Estimated by a model fitted to DFT

compound; theory; remark; result
tetragonal MoB (001)/monoclinic As₂S₃ (010); ML-predicted r2SCAN+rVV10; this method failed a lab check: work of separation; separation work 1.2 J/m^2
Pd(111) on B-ended AlB2(0001) (aluminium diboride structure); ML-predicted r2SCAN+rVV10; this method has passed no lab check, and failed one on pairs that react; ideal work of separation (W_sep) 3.45 J/m^2
P63/mmc AuSn(10-10) on Pm-3m TbMg(100); ML-predicted r2SCAN+rVV10; -; separation work 2.7 J/m^2
cubic TbHg (110)/orthorhombic Ni₂Ge (001); ML-predicted r2SCAN+rVV10; -; separation work 3.49 J/m^2
tetragonal W₅Si₃ (100)/orthorhombic ZnO₂H₂ (001); ML-predicted r2SCAN+rVV10; this method failed a lab check: work of separation; separation work 1.51 J/m^2
rhombohedral MgPdF₆ (011̄2)/monoclinic Bi₂O₃ (010); ML-predicted r2SCAN+rVV10; -; separation work 0.47 J/m^2
cubic Au (100)/orthorhombic Ag₂SO₄ (111); ML-predicted r2SCAN+rVV10; this method failed a lab check: work of separation; separation work 1.22 J/m^2
hexagonal CuScO₂ (112̄0)/tetragonal NdSF (001); ML-predicted r2SCAN+rVV10; -; separation work 1.01 J/m^2